Machine-learning estimates, not calculations

rhombohedral RbNdSe$_{2}$(10-14) covered by tetragonal Hf$_{2}$Ge(101) / estimated r²SCAN+rVV10 (remark: this method failed a lab check: work of separation) / work of separation: 1.17 J/m²
tetragonal KGa$_{3}$(112) covered by rhombohedral Ti$_{8}$C$_{5}$(01-12) / estimated r²SCAN+rVV10 (remark: this method failed a lab check: work of separation) / work of separation: 2.02 J/m²
hexagonal Hf(10-10) covered by cubic HgPo(100) / estimated r²SCAN+rVV10 / work of separation: 2.9 J/m²
tetragonal CaHBr(001) covered by tetragonal NbRu(111) / estimated r²SCAN+rVV10 (remark: this method failed a lab check: work of separation) / work of separation: 0.54 J/m²
Rh(111) coating on Zr-terminated aluminium diboride-structured ZrB$_{2}$(0001) / estimated r²SCAN+rVV10 (remark: this method has passed no lab check, and failed one on pairs that react) / work of separation: 5.75 J/m²
Im-3m Mo(100) on Cmcm KCuO2(010) / estimated r²SCAN+rVV10 (remark: this method failed a lab check: work of separation) / work of separation: 0.31 J/m²
P6222 NbGe2(0001) on R-3m Al4C3(0001) / estimated r²SCAN+rVV10 (remark: this method failed a lab check: work of separation) / work of separation: 1.29 J/m²
Cmcm BaPd(010) on P-3m1 BaMg2As2(10-11) / estimated r²SCAN+rVV10 (remark: this method failed a lab check: work of separation) / work of separation: 0.8 J/m²
cubic LaPb$_{3}$(100) covered by tetragonal WSi$_{2}$(001) / estimated r²SCAN+rVV10 / work of separation: 2.22 J/m²
rhombohedral Ga$_{3}$PO$_{7}$(11-20) covered by cubic TmIn$_{3}$(100) / estimated r²SCAN+rVV10 (remark: this method failed a lab check: work of separation) / work of separation: 2.75 J/m²
P6/mmm LaGa2(0001) on Pnma BaCu2Se2(101) / estimated r²SCAN+rVV10 (remark: this method failed a lab check: work of separation) / work of separation: 1.98 J/m²
Fm-3m SrO(100) on Fm-3m CrN(100) / estimated r²SCAN+rVV10 / work of separation: 1.09 J/m²